amorphous SrO/Ta2O5-doped SiO2 (12.4 mol% SrO and 3.1 mol% Ta2O5); ML-HSE06 (remark: a learned potential made the glass); estimated electronic gap counting tail states 5.3 eV
a-Nb79Se15La6; ML-r2SCAN+rVV10 (remark: a learned potential made the glass); E_form -0.2 eV/atom
amorphous B2O3-doped ZnO (22.7 mol% B2O3); ML-r2SCAN+rVV10 (remark: a learned potential made the glass); density ρ 4.3 g/cm3
Bi2OS2(001) deposited on GaP(100), coincidence cell 2; ML-r2SCAN+rVV10 with HSE06 band edges; VBO (Bi2OS2 − GaP) -0.8 eV
BaCu2GeTe4 (P3121), La on Ba's site; ML-HSE06 (remark: further charges may be stable); charge-state transition level (1+/0) referenced to the VBM 1.0 eV
CaSnTa2O8 (C2/m, no. 12), T/K = 300; ML-r²SCAN; isotope-pure lattice thermal conductivity (LTC) 7 W/(m·K)
Ra6ZrTi6O20 (P21/c), (10-1) surface, from the bulk band edges; ML-r²SCAN; ionisation energy 5.0 eV
a-Si34Te34Se32; ML-r2SCAN+rVV10 (remark: a learned potential made the glass); E_form -0.2 eV/atom
Ba2CdBiSb (Cmc21, no. 36); ML-r2SCAN+rVV10; hole effective mass mp* 0.3 mₑ
a-P2O5-WO3-Ga2O3-Al2O3 (35.3 mol% P2O5, 9.8 mol% Ga2O3 and 5.3 mol% Al2O3, balance WO3); ML-r²SCAN (remark: a learned potential made the glass); static dielectric constant 6.7
ScCuBi2 (101) surface (P4/nmm, no. 129); ML-r²SCAN; work function Φ 4.3 eV
SrZnIrO5 (P-1, no. 2); ML-r²SCAN (remark: without LO-TO splitting); highest phonon wavenumber at q = 0 (without LO–TO splitting) 761 cm-1